Machine-learning estimates, not calculations

With ML-r2SCAN+rVV10, we obtain for orthorhombic CaAg(001) on hexagonal Mg(10$\bar{1}$0) a W$_{sep}$ of 1.36 J m-2.
With ML-r2SCAN+rVV10, we obtain for AlB2-type ThNi$_{2}$(0001) on CsCl-type LiTl(100) a W$_{sep}$ of 2.29 J m-2.
With ML-r2SCAN+rVV10, we obtain for Fm-3m Pt(110) on P213 ZrOS(110) (remark: this method failed a lab check: work of separation) a W$_{sep}$ of 2.03 J m-2.
Calculations on hexagonal ZrB$_{2}$(0001) on cubic NaBr(110) with ML-r2SCAN+rVV10 (remark: this method failed a lab check: work of separation) yield a W$_{sep}$ of 0.8 J m-2.
With ML-r2SCAN+rVV10, we obtain for the Zr-terminated CaZrO$_{3}$(010)/RuAl(110) interface (remark: this method failed a lab check: a work of adhesion's change between two substrates) a W$_{sep}$ of 1.65 J m-2.
With ML-r2SCAN+rVV10, we obtain for trigonal Zr$_{5}$Te$_{6}$(10$\bar{1}$1) on brownmillerite Ba$_{2}$In$_{2}$O$_{5}$(100) (remark: this method failed a lab check: work of separation) a W$_{sep}$ of 2.57 J m-2.
With ML-r2SCAN+rVV10, we obtain for tetragonal W$_{5}$Si$_{3}$(101) on rhombohedral RhF$_{3}$(01$\bar{1}$2) (remark: this method failed a lab check: work of separation) a W$_{sep}$ of 3.04 J m-2.
Calculations on cubic ScAl$_{3}$(100) on cubic ZrN(100) with ML-r2SCAN+rVV10 yield a W$_{sep}$ of 1.76 J m-2.